- Fm-3m NiSi2(111) on C2/m Zn2V2O7(021): ML-r2SCAN+rVV10 with HSE06 band edges (remark: this method failed a lab check) electron barrier height 0.31 eV
- Pnma TiSi(110) on Fd-3m MgAl2O4(110): ML-r2SCAN+rVV10 with HSE06 band edges (remark: this method failed a lab check) electron barrier height 3.06 eV